Approximate values: calculated results with some random noise added.

Modelling an O atom occupying a C lattice site adjacent to a Ga atom occupying a Si lattice site in 4H-SiC with approximate r²SCAN, one finds that the transition level above valence band (0/-1) is 2.80 eV.
Note on an Y atom occupying a Zr lattice site adjacent to an Y atom occupying a Hf lattice site in ZrHfO₄ (Pc, monoclinic, long-range-ordered alloy): binding energy (positive if they attract) (Y_Hf(0) + Y_Zr(0) → Y_Hf–Y_Zr(0)) with approximate PBE0 is about 0.5 eV.
For a Sn atom occupying a Ga lattice site adjacent to a Se atom occupying an As lattice site in GaAs, the transition level above valence band (+2/0) expected from approximate HSE is about 0.93 eV.
The metastable transition level below conduction band (0/-1) that approximate HSE assigns to a H interstitial adjacent to a Te vacancy in ZnTe (remark: the host may rearrange around v_Te–H_i(-1); v_Te–H_i can rearrange into a lower defect) is about 0.89 eV.
For a Cu vacancy adjacent to a N atom occupying an O lattice site in Cu₂O (Pn3̄m, cubic) (remark: the host may rearrange around v_Cu(0)), the binding energy (positive if they attract) (between neutral defects) at the approximate HSE level of theory is -0.2 eV.
